compound & space group & case & functional & remark & formation energy with Fermi level in mid gap [eV] \\
\hline
rhombohedral ordered Hg$_{0.25}$Cd$_{0.75}$Se$_2$ & R$\bar{3}$, #148 & $\mathrm{Li_{Cd}}$ center, in the growth that favours it most & ML-r2SCAN+rVV10 with HSE06 band edges & further charges may be stable & -0.16 \\